Every entry in this file is a machine-learned estimate of what the listed functional would return, not a calculated or measured result. Some random noise has been added.

Checked the surrogate r²SCAN+rVV10 relaxed film-substrate work of separation for the tungsten(110)/titanium nitride (110) stack with N at 13.2 atoms per nm² between the layers (remark: this method has passed no lab check, and failed one on pairs that react) and got about 2.5 J/m^2.
With exchange and correlation described by surrogate DFT (r2SCAN), the segregation energy per dopant atom for the Ge-on-Si substitution placed at the scandium monosilicide-on-silicon(111) interface (remark: an idealized interface) is 0.03 eV.
With exchange and correlation described by surrogate DFT (r2SCAN), the work of separation (relaxed, with the impurity staying on whichever surface gives the lower energy) for the chromium(110)/titanium monoboride (101) boundary decorated with 2.9e14 atoms/cm² of C (remark: not checked against measurements) is about 4.1 J/m^2.
Checked the surrogate hybrid DFT (HSE06) pair binding energy (neutral defects, positive if bound) for Mo on Sc's site next to interstitial Zr in cubic Sc2O3 (Ia-3) and got 3.4 eV.
Evaluating the segregation energy (final minus initial energy as the dopant leaves the semiconductor interior for the best interface site) for one P atom in place of a host Ge atom at the germanium(100) face beneath a layer of pentatitanium trisilicide (remark: an idealized interface) with surrogate DFT (r2SCAN) gives about -2.2 eV.
For a single F interstitial placed at the Sc5Sn3 (relaxed from COD 8104090)-on-silicon(100) interface (remark: an idealized interface), the best-site segregation energy (interface minus semiconductor interior) expected from surrogate DFT (r2SCAN) is -3.05 eV.
Note on the PtSn/silicon(110) heterointerface hosting the Ti interstitial (remark: an idealized interface): segregation energy (minimum dopant energy over interface sites minus its energy within the semiconductor) with surrogate DFT (r2SCAN) is about -1.76 eV.
Surrogate hybrid DFT (HSE06) binding energy of the added interstitial for the Zr_i defect bound to a single Bi4V defect in diamond cubic Si (remark: all defects neutral): 0.60 eV.
We report the surrogate DFT (r2SCAN) bulk-to-interface segregation energy for manganese monosilicide (FeSi type) on SiGe(100) with Bi occupying one Si site at the interface (remark: an idealized interface) as -0.6 eV.
Our surrogate r²SCAN+rVV10 estimate of the interfacial work of separation (both surfaces relaxed, impurity retained by the one that binds it more strongly) for an overlayer of titanium nitride (001) on niobium pentoxide (111) with 1.2e15 B atoms per square centimetre at the buried interface (remark: this method failed a lab check: a work of adhesion's change between two substrates) is 1.3 J/m^2.
According to surrogate r²SCAN+rVV10, the relaxed adhesion energy (work per area to split the interface, minimized over which surface keeps the impurity) for the iron(110)/sodium chloride (110) boundary decorated with H at 0.58 monolayer coverage (remark: this method failed a lab check: a work of adhesion's change between two substrates) equals 0.5 J/m^2.
The minimum segregation energy (interface minus semiconductor interior, at the most favourable site) obtained with surrogate DFT (r2SCAN) for the Ir2Si/germanium(100) heterointerface hosting Be substituting for Ge (remark: an idealized interface) is -0.9 eV.
In this work, the trap binding energy (last interstitial only, all species neutral, positive if trapped) for an interstitial H atom attached to the vacancy-centred Mg3V cluster in Ge at the surrogate hybrid DFT (HSE06) level is 2.35 eV.
For reference, the surrogate DFT (r2SCAN) segregation energy per atom (most stable interface position minus a position inside the semiconductor) for an interstitial Fe atom at the buried interface of Ni3Ge-covered germanium(111) (remark: an idealized interface) is -2.21 eV.
